Estimated by a model fitted to DFT

surrogate HSE06 gives the Se_O-Cd_Hf associate in ferroelectric orthorhombic hafnium(IV) oxide (remark: shallow levels aren't counted) a (0/2-) charge transition level above the VBM of 2.33 eV.
ML-predicted HSE06 predicts that the Mn_i-Li_i associate in α-gallium mononitride (remark: shallow levels aren't counted) has a (2+/1+) charge transition level above the VBM of 1.9 eV.